Surrogate-model predictions

Task: estimate the estimated HSE06 result for W on Hf's site next to W on Hf's site in monoclinic HfO2 (space group P21/c).
Answer: E_bind (W_Hf^× + W_Hf^× ⇌ (W_Hf-W_Hf)^×, isolated defects minus complex) 0.17 eV